Estimates, from a fitted model

# ML-estimated static dielectric constant; ML-estimated fundamental gap [eV]; ML-estimated high-frequency dielectric constant; ML-estimated bulk modulus [GPa]; ML-estimated temperature of fusion [K]
Eu2MnPdO6 19.4 1.2 7.2 170 1795
Ba₅Ta₃.₄₁Sb₀.₅₉O₁₅ 25.6 4.1 4.2 120 2017
CaSi₂Sb₂O₂ 16.2 1.4 8.0 49 1207
AgSrVO₄ 11.5 2.8 4.1 73 1324
Ca0.32Sr0.68SnO3 17.0 4.3 3.8 160 2122
NaGaSe₂ 11.9 2.9 5.4 31 1042
Tb3BiO6 19.4 3.0 4.5 120 2017
Rb₅SbO₅ 8.6 2.9 2.8 32 1039
Al₀.₇B₀.₃P 10.3 2.2 8 110 1923
K8Zn8Sn3P12 12.6 1.4 7.6 37 1145
CsYbO₂ 15.9 4.2 3.7 78 1961
Mg₃Sb₃Tb (space group R3̄, rhombohedral) 20.0 0.56 12 43 1352
Bi₂Mn₂S₇ 31.9 1.0 11 42 1066
La2Mo2SiO9 16.4 1.4 4.8 130 1771
Sr₂MgGe₂S₇ (space group P4̄2₁m, tetragonal) 9.1 3.3 4.5 45 1263
GaI (space group P2₁3, cubic) 17.0 2.5 7.3 18 566
Ho3Fe5Si2O16 17.8 2.3 4.3 170 1719
RbCa(NO₂)₃ 5.8 3.3 2.7 31 710
KCd₂Cl₅ 8.3 4.9 3.0 19 763
Na₂Sm₃F₁₁ 8.8 10.0 2.2 74 1270
YF₂.₃Cl₀.₇ (space group Pnma, orthorhombic) 10.3 7.9 2.7 80 1325
Sb₃N₅ 20.3 1.7 8 59 947
AlSe 8.4 2.3 6.3 30 1375
LiLa(CrO₄)₂ 10.3 2.5 4.1 73 1255
Ba₀.₉₁Sr₀.₀₉TiSe₃ 34.0 0.18 9 48 1444
Ho₃Fe₃Ge₂Se₁₁ 15.9 1.0 9 54 1305
SrNbPO₂ 37.3 1.1 9 110 1860
Ba₄DyB₃Se₁₀ (space group Cm, monoclinic) 11.7 2.3 5.3 32 1317
Ni₃P₆O₆N₈ 7.6 3.6 3.8 110 1426
Sr₅Ta₂.₆Nb₁.₄O₁₅ 33.8 4.1 4.2 130 2046
CsInSWO₈ 8.0 4.2 2.9 30 1204
Sr₂NiGe₂O₇ 9.1 4.0 3.0 90 1862